Surrogate-model predictions

| compound | functional | remark | work of separation per unit area [J/m²] |
|---|---|---|---|
| NbPd₃(001) [I4/mmm] deposited on CaZnF₄(001) [I4₁/a] | ML-estimated r²SCAN+rVV10 | this method failed a lab check: work of separation | 1.85 |
| Hf₅Ge₃(101̄0) [P6₃/mcm] deposited on gadolinium scandate (100) [Pnma] | ML-estimated r²SCAN+rVV10 | this method failed a lab check: work of separation | 2.69 |